crystal, symmetry, theory, G-modulus [GPa]
tetragonal TiMnCa2O6, I4/m, ML-r²SCAN+U, 113
cubic TeSi2O7, Pa-3, ML-r²SCAN, 63
hexagonal In2TiBa4, P6_3/m, ML-r²SCAN, 9.2
trigonal Rh2PdSb9, P321, ML-r²SCAN, 49
Sc4AsSe3, Cmmm, ML-r²SCAN, 53
tetragonal Be18Ru2VScSi4, I4/mcm, ML-PBEsol, 128
Ba6N3IBr2, P-3m1, ML-r²SCAN+rVV10, 20.6
monoclinic Pt2Ni3CrAl3Ti4, C2/m, ML-r²SCAN, 78
tetragonal AlTiLa3N4, P4/nmm, ML-r²SCAN, 66
triclinic Li2SbVO4F4, P-1, ML-r²SCAN+rVV10, 35.4
tetragonal HfTi2As3, I4/mmm, ML-r²SCAN, 72
monoclinic Mn3La, Pm, ML-r²SCAN, 29.3
monoclinic Rh3Pt3NiCu3Zn3Ti3, Pm, ML-r²SCAN, 72
triclinic TmYRaTe2Se2, P1, ML-r²SCAN, 23.3
tetragonal Pd4CsSe2Cl4, I-4m2, ML-r²SCAN, 8.6
tetragonal Cu2Ba5N4, P4/ncc, ML-r²SCAN, 18.8